Surrogate-model predictions

surrogate HSE06 predicts that the 1NN complex of substitutional Mg on the Si site with the I_O substitutional defect in α-quartz SiO2 (remark: shallow levels aren't counted) has a transition level above valence band (+3/+2) of 1.01 eV.